Properties predicted by machine learning for known or invented materials (not first-principles results)

compound	space group	theory	G [GPa]
La$_{2}$Ta$_{4}$Sn$_{2}$O$_{15}$	Cm, #8	ML-r2SCAN meta-GGA	61
CaLa2Sb2	P4/mbm	ML-r2SCAN+rVV10	34.7
Pd$_{3}$Fe$_{12}$Ni$_{8}$B$_{6}$	Fm$\bar{3}$m, #225	ML-r2SCAN meta-GGA	76
RaSr$_{2}$Bi$_{2}$	P$\bar{3}$m1, #164	ML-r2SCAN+rVV10	12.6
Ba$_{4}$SbOTe	Cmcm, #63	ML-r2SCAN meta-GGA	17.7
InC$_{12}$N$_{4}$H$_{10}$I$_{2}$	P$\bar{1}$, #2	ML-r2SCAN+rVV10	5.5
Y$_{8}$Sc$_{4}$Sb$_{3}$S$_{9}$	P$\bar{3}$m1, #164	ML-r2SCAN meta-GGA	51
Na$_{2}$Sc$_{9}$B$_{16}$	P$\bar{6}$m2, #187	ML-r2SCAN meta-GGA	75
Ba$_{2}$CaHfSe$_{5}$	P$\bar{6}$2m, #189	ML-r2SCAN meta-GGA	24.5
Sb3Ga5	Cmmm	ML-r2SCAN meta-GGA	20.4
Y$_{3}$NiPt	P2$_{1}$/m, #11	ML-r2SCAN meta-GGA	19.5
MnMo$_{4}$S$_{8}$	P6$_{3}$/mmc, #194	ML-r2SCAN meta-GGA	41.8
ThHfZrN$_{4}$	Cmc2$_{1}$, #36	ML-r2SCAN meta-GGA	107
ordered VOBr$_{0.5}$Cl$_{0.5}$	Pmm2, #25	ML-r2SCAN+U	22.7
CaPt2Au10	Fmmm	ML-r2SCAN meta-GGA	24.7
In2SnFeTe4	P2/m	ML-r2SCAN+rVV10	23.4